# Estimates from a network trained on simulations for real and hypothetical materials (not first-principles results)

a-(Ta2O5)0.317(TiO2)0.374(Y2O3)0.179(Bi2O3)0.13 by ML-r2SCAN+rVV10 (remark: a learned potential made the glass) -> ρ 6.86 g/cc
HfFe2RuZn2 (R-3m) by ML-r2SCAN -> bulk modulus B 151 GPa